Rough figures, taken from calculations and perturbed at random

- wurtzite GaN, nearest-neighbor pair of a F_i interstitial and a Be_Ga substitution: approximate HSE06 (remark: Be_Ga–F_i can rearrange into a lower defect; F_i can rearrange into a lower defect) energy gain upon Be_Ga(-1) + F_i(-1) → Be_Ga–F_i(-2) -0.66 eV
- HfZrO4 (space group Pc), N_O substitutional defect as a nearest neighbour of Si substituting for Hf, an ordered alloy: approximate HSE06 (remark: N_O–Si_Hf(+4) has rearranged away from the named sites) (+4/+3) level measured from the valence band maximum 1.83 eV
- zinc-blende GaAs (space group F-43m), Si atom occupying an As site beside substitutional Cu on the Ga sublattice: approximate HSE06 (remark: Cu_Ga–Si_As can rearrange into a lower defect) binding energy (positive if they attract) (Cu_Ga(-1) + Si_As(-1) → Cu_Ga–Si_As(-2)) -0.2 eV
- CaF2, La interstitial carrying total charge +3, fluorite-type: approximate HSE06 energy barrier for diffusion (excluding formation) (in all three dimensions) 3.04 eV
- Ga2O3, Au(i) with charge +1, β-phase: approximate r2SCAN rate-limiting migration barrier (along [0 1 0]) 0.9 eV
- monoclinic HfO2, Sn atom occupying a Hf site next to an Y_Hf substitution: approximate HSE06 binding energy for Sn_Hf(-2) + Y_Hf(-1) → Sn_Hf–Y_Hf(-3) -0.41 eV
- hafnon, HfSiO4, La on Hf's site next to Y on Hf's site: approximate HSE06 pair binding energy for a Fermi level at mid-gap -0.62 eV
- α-Al2O3, complex of Cu at an interstitial site and Ca at a site normally held by Al at nearest-neighbour separation: approximate HSE06 binding energy (attraction positive) for Ca_Al(0) + Cu_i(+2) → Ca_Al–Cu_i(+2) 1.42 eV
- ZrSiO4 (space group I41/amd), nearest-neighbour pair of the Y_Zr substitutional defect and Al on the Si sublattice: approximate HSE06 (remark: the host may rearrange around Al_Si–Y_Zr(+1)) energy of the +1/0 transition above the valence band top -0.31 eV
- 4H-SiC, Ge dopant on a Si site complexed with a vanadium dopant on a Si site: approximate HSE06 binding energy Eb ((Ge_{Si}–vanadium_{Si})• formed from Ge_{Si}× + vanadium_{Si}•, energy cost of separating the pair) 0.09 eV
- α-quartz SiO2, C_O-P_Si complex: approximate HSE06 (remark: the host may rearrange around C_O–P_Si(+3); C_O–P_Si(+3) may not be converged) binding energy (positive if they attract) (C_O(+2) + P_Si(+1) → C_O–P_Si(+3)) -1.82 eV
- diamond cubic Si, complex of Ga substituting for Si and Te replacing a Si atom: approximate HSE06 binding energy for Ga_Si(-1) + Te_Si(+1) → Ga_Si–Te_Si(0) 1.22 eV
- litharge-type SnO, Na on Sn's site next to Y on Sn's site: approximate HSE06 binding energy with pair and constituents neutral 0.96 eV
- InGaZnO4 (space group P2/m), 1NN complex of Li at a site normally held by Zn with the In vacancy, an ordered alloy: approximate HSE06 (remark: Li_Zn–v_In(+1) can rearrange into a lower defect; the host may rearrange around Li_Zn–v_In(+1); a lower state of Li_Zn–v_In(+1) may be missing; Li_Zn–v_In can rearrange into a lower defect; the host may rearrange around v_In(0)) binding energy of the +1 complex 1.59 eV
- anatase TiO2, vacancy left by a missing O atom as a nearest neighbour of a single Mg atom replacing Ti: approximate HSE06 (remark: Mg_Ti–v_O(+2) is lower with its parts further apart; the host may rearrange around Mg_Ti–v_O(+2)) fixed-charge binding energy for Mg_Ti(0) + v_O(+2) → Mg_Ti–v_O(+2) 0.29 eV
- zinc-blende InP, C occupying one P site and a single Cd atom replacing In side by side: approximate HSE06 (remark: C_P–Cd_In(+2) can rearrange into a lower defect; the host may rearrange around C_P–Cd_In(+2); C_P–Cd_In can rearrange into a lower defect) thermodynamic charge transition level (+2/-1) from the valence band 0.06 eV
- wurtzite AlN, Ge_Al-H_i pair: approximate HSE06 ε(0/-2) measured down from the conduction band edge 0.21 eV
- YOF (space group R-3m), Mn migration by the interstitial mechanism, rhombohedral, charge +2, unpaired electrons: 5: approximate r2SCAN (remark: In r2SCAN the search met a form with two or more host atoms on other elements' sites, 2.6 eV under the path's top) long-range migration barrier (within the (0 0 1) plane) 2.72 eV
- BN (space group F-43m), C replacing a N atom next to S on the N site: approximate HSE06 Fermi-level-dependent binding energy at the conduction band's bottom 0.95 eV
- bixbyite Sc2O3, complex of Si at a Sc site and a vacancy on the O site: approximate HSE06 binding energy (attraction positive) for Si_Sc(+1) + v_O(+1) → Si_Sc–v_O(+2) 0.55 eV
- periclase (MgO), N_O substitution beside aluminum replacing a magnesium atom: approximate HSE06 (remark: Al_Mg–N_O(+4) may not be converged) energy released by the reaction Al_Mg(+1) + N_O(+3) → Al_Mg–N_O(+4) -0.64 eV
- diamond, B at a site normally held by C as a nearest neighbour of Ge substituting for C: approximate HSE06 position of the 0/-1 level above the VBM 1.22 eV
- cuprite Cu2O, substitutional Zn on the Cu sublattice beside Zn on the Cu site: approximate HSE06 transition level for +2/+1 relative to the VBM 1.03 eV
- diamond-cubic Ge (space group Fd-3m), Sb_Ge-Sb_Ge complex: approximate HSE06 energy of the +2/0 transition above the valence band top 0.95 eV